LiNpSnBr6 in P312 by ML-r2SCAN+rVV10 shifted to the HSE06 gap => real part of the refractive index at 589 nm with the electric field perpendicular to c 2.02